Estimates, from a fitted model

# ML-estimated forbidden gap [eV]; ML-estimated Debye temperature θ_D [kelvins]; ML-estimated enthalpy of formation [eV/atom]; ML-estimated atomic volume [Å³ per atom]; ML-estimated thermal conductivity [W/(m K)]
Sb0.3Bi0.7SeI 1.35 130 -0.34 31.9 0.60
monoclinic Al5CaKO9 (P2_1/c) 6.11 550 -3.34 13.15 3.2
AgAsNd 0.61 250 -0.98 22.5 1.5
Yb2GeN2O2 3.22 400 -2.20 13.46 6.1
PbTiNb2O8 3.07 410 -2.71 12.85 1.4
Bi0.94Sb0.06ClO 3.24 200 -1.35 18.83 1.0
Mn0.65Ge1.07Bi1.84Sb0.15Te5 0.28 160 -0.24 30.3 0.78
Y3W(ClO2)3 3.67 370 -3.11 14.49 1.9